Surrogate-model predictions for materials that may not exist

Task: estimate the ML-r2SCAN meta-GGA result for Ta6MnNbNi6Ir5 in Pm.
Answer: modulus of elasticity in shear 95 GPa

Q: What does ML-HSE06 with spin–orbit coupling give for the In₀.₇₅Ga₀.₂₅As₀.₄₃₇₅P₀.₅₆₂₅/GaAs interface on InP(001) (remark: this method failed a lab check)?
A: The valence-band offset (In₀.₇₅Ga₀.₂₅As₀.₄₃₇₅P₀.₅₆₂₅ minus GaAs) is -0.37 eV.

Task: estimate the ML-r²SCAN+U result for orthorhombic V₂(AsO₄)₃ in Aea2, orthorhombic.
Answer: electron effective mass m* 10.4 m₀

Q: What does ML-r²SCAN+rVV10 give for a film of ε-Ni₃N (0001) on tetragonal CdSnP₂ (100) (remark: this method failed a lab check)?
A: The work of separation is 2.77 J m-2.

Q: What does ML-r²SCAN+rVV10 give for hexagonal Na₃Ba₃BiAs₂ in P6̄2m, hexagonal?
A: The modulus of elasticity in shear is 21.5 GPa.

Task: estimate the ML-r²SCAN+U result for monoclinic Cu₃TiO₅ in P2₁/m, monoclinic.
Answer: formation enthalpy -1.57 eV/atom

Task: estimate the ML-r2SCAN meta-GGA result for the monoclinic Bi₅Ge₂O₁₂(110) surface in C2/m, monoclinic.
Answer: γ_surf 0.41 J m-2

Q: What does ML-r²SCAN+rVV10 give for triclinic C₁₉H₁₇MgS in P1̄, triclinic?
A: The valence-band hole effective mass is 6.4 m₀.

Task: estimate the ML-r²SCAN with HSE06 band edges result for a Gd/O-terminated diamond (001) Schottky contact (remark: this method failed a lab check; 4f levels left out).
Answer: n-type Schottky barrier height 3.78 eV

Task: estimate the ML-GW (G0W0 from HSE06) result for monoclinic K₃PmSe₃ in P2₁/m, monoclinic (remark: 4f levels left out).
Answer: predicted E_gap 3.97 eV

Task: estimate the ML-r²SCAN+U result for triclinic LaYNiVO₆ in P1̄, triclinic.
Answer: predicted E_gap 1.16 eV

Task: estimate the ML-r²SCAN+rVV10 with HSE06 band edges result for Ni (111) on top of NaCl (001).
Answer: n-type Schottky barrier height 2.73 eV

Task: estimate the ML-r²SCAN+rVV10 result for Pnma CaSnO3(010) on P63/mmc BaNiO3(11-20) (remark: this method failed a lab check).
Answer: work of separation 1.65 J m-2

Task: estimate the ML-r2SCAN meta-GGA result for 33.3Al₂O₃-55.1SiO₂-11.6Sc₂O₃ glass (mol%) (remark: a learned potential made the glass).
Answer: E_form -3.12 eV/atom

Task: estimate the ML-r2SCAN meta-GGA result for orthorhombic Mg₂TaTiSn₂Pb₂ in Amm2, orthorhombic.
Answer: plasma energy ħω_p 2.94 eV

Task: estimate the ML-r²SCAN, quasi-harmonic to first order result for triclinic Ni₂₄Te₇I in P1̄, triclinic.
Answer: mean linear thermal expansion coefficient at room temperature from r2SCAN 15.8 ×10⁻⁶ K⁻¹

Task: estimate the ML-r2SCAN meta-GGA result for the cubic Rb₃TiSi₂Ge₂(211) surface in P4̄3m, cubic.
Answer: γ_surf 0.28 J m-2

Task: estimate the ML-r²SCAN+rVV10 with HSE06 band edges result for Ta (110) on top of PbWO₄ (101).
Answer: n-type Schottky barrier height 1.28 eV

Task: estimate the ML-r²SCAN+rVV10 result for 83.5Nb₂O₅-16.5ZrO₂ glass (mol%) (remark: a learned potential made the glass).
Answer: Young's modulus of elasticity 69 GPa

Task: estimate the ML-HSE06 hybrid DFT result for fluorine at the selenium position (F(Se)) in trigonal AgScSe₂ in P3̄m1, trigonal (remark: further charges may be stable).
Answer: charge-state transition level (+1/0) referenced to the VBM 1.45 eV

Q: What does ML-HSE06 with spin–orbit coupling give for the AlGaAs (50% Al)/InGaP (31.25% In) interface on In₀.₃₇₅Ga₀.₆₂₅P(001) (remark: this method failed a lab check)?
A: The conduction-band offset (In₀.₃₁₂₅Ga₀.₆₈₇₅P minus Al₀.₅Ga₀.₅As) is -0.05 eV.

Task: estimate the ML-r²SCAN+rVV10 result for Zr(0001) on TiC(110) (rock salt structure) (remark: this method failed a lab check).
Answer: work of separation 5.24 J m-2

Task: estimate the ML-r²SCAN+rVV10 result for cubic CsRbPa₂S₆ in Fm3̄m, cubic.
Answer: incompressibility 67 GPa

Q: What does ML-r²SCAN+rVV10 give for Ag₇Ga₁₁Te₈₂ glass (remark: a learned potential made the glass)?
A: The mass density (ρ) is 5.88 g cm⁻³.